crystal, space group, functional, result
orthorhombic H18C15BrNO2, No. 24, ML-r²SCAN+rVV10, hole mass 10.5 m_e
LaNiBi, P4/nmm, ML-r2SCAN, shear modulus 29.6 GPa